# Machine-learning estimates for possibly hypothetical materials

FeSN2 (I-42d, #122), Ni_Fe by ML-HSE06 (remark: further charges may be stable) => transition level above valence band (0/-1) 1.45 eV
amorphous SiO2/HfO2 with a mixed-oxide dipole layer (75% La, 25% Ti) by ML-r2SCAN (remark: a learned potential made the glass; this method failed a lab check; the HfO2 is largely crystalline) => threshold shift -0.496 V
AgAs2 (P21/c), (100) surface, from the bulk band edges by ML-HSE06 => ionization potential 4.31 eV
Si (Fd-3m, #227), Pt_i by ML-HSE06 (remark: further charges may be stable) => transition level above valence band (+1/0) 0.37 eV
BaSn0.25Ti0.75O3/Ba0.5Pb0.5TiO3 on PrScO3(001) by an ML model of a dielectric-dependent hybrid+SOC (remark: this method failed a lab check) => electron barrier from the first layer into the second -0.10 eV
Mg2RhIr2 (Immm) by ML-r2SCAN => energy of formation -0.31 eV per atom
holmium tin nitride (Ho3SnN) (P4mm, #99) by ML-r2SCAN => shear modulus 52 GPa
C12H10Cl3NO3S (P21/m, #11) by ML-r²SCAN+rVV10 => mean electron mass 6.7 electron masses
Sn13Ge12Te75 glass (at.%) by ML-r²SCAN+rVV10 (remark: a learned potential made the glass) => Young's modulus 22.0 GPa
bcc Ra(110)/hexagonal PdTe(10-10) stack by ML-r²SCAN+rVV10 (remark: this method failed a lab check) => work of separation 1.82 J/m²
Ge4Si5O18 (C2, #5) by ML-r2SCAN => electronic permittivity 2.51
trigonal Sc2C(0001)/monoclinic Y2Ge2O7(110) by ML-r²SCAN+rVV10 with HSE06 band edges (remark: this method failed a lab check) => electron barrier 0.58 eV
Hg0.1875Cd0.6875Mg0.125Se/Hg0.5Cd0.5Se0.625Te0.375 interface on a (110) Ge substrate by ML-HSE06+SOC (remark: this method failed a lab check) => electron barrier from the first layer into the second -0.28 eV
orthorhombic BaTiO3(010)/orthorhombic Sb2Se3(100) stack by ML-r²SCAN+rVV10 (remark: this method failed a lab check) => work of separation 0.45 J/m²
Ca8Hf2TiGeO16 (Cm, #8), V_O, under the most favorable growth conditions for the defect by ML-r²SCAN with HSE06 band edges (remark: further charges may be stable) => formation energy with Fermi level in mid gap 1.13 eV
amorphous SiO2/HfO2 with an oxide layer of 75% Sm and 25% Zr by ML-r2SCAN (remark: a learned potential made the glass; this method failed a lab check; the HfO2 is largely crystalline) => threshold shift -0.396 V
(Y2O3)0.299(HfO2)0.403(TiO2)0.299 glass by ML-r²SCAN+rVV10 (remark: a learned potential made the glass) => formation energy -3.73 eV/atom
magnesium lanthanum zirconium oxide (Mg11La6Zr6O32) (R32, #155) by ML-HSE06 => estimated band gap 5.43 eV
HfIr3 deposited on Ga2AsP(001) by ML-r2SCAN => interface energy 0.58 J/m²
Al4CoC2 (Cmcm), (130) surface by ML-r2SCAN => work function 4.20 eV
Mg0.59La0.41O0.553N0.435 glass by ML-r²SCAN with HSE06's shift (remark: a learned potential made the glass; this method failed a lab check) => estimated Tauc gap 2.80 eV
gadolinium telluride (Gd5Te7) (C2/m, #12), (131) face by an ML model of the study of adsorption in HSE06+D4 (starting from r²SCAN's structures) => adsorption energy of CO by HSE06+D4 -0.85 eV
ZnGeSF5 (P1) by ML-r²SCAN+U and HSE06 => static permittivity 5.29
AgZn deposited on Cd2SeTe(110) by ML-r²SCAN with HSE06 band edges (remark: this method failed a lab check) => electron barrier 0.00 eV